Machine-learning estimates (not calculations).

Calculations on a missing Ge atom in MgZnGe2P4 (I-4, no. 82) with ML-r²SCAN with HSE06 band edges (remark: further charges may be stable) yield a donor level (+/0) above E_v of 0.41 eV.

With ML-hybrid DFT (HSE06), we obtain for a Sr-for-Ag substitution in Ag2CdZn3Ga2S8 (P1, no. 1) (remark: further charges may be stable) a donor level (+/0) above E_v of 2.65 eV.

With ML-r²SCAN with HSE06 band edges, we obtain for a Zn-for-As substitution in CaGa2As2 (R-3m, no. 166) (remark: further charges may be stable) a donor level (+/0) above E_v of 0.01 eV.

Calculations on a Cr-for-Ge substitution in Ca4GeP4 (P42/nmc, no. 137) with ML-hybrid DFT (HSE06) (remark: further charges may be stable) yield a donor level (+/0) above E_v of 0.11 eV.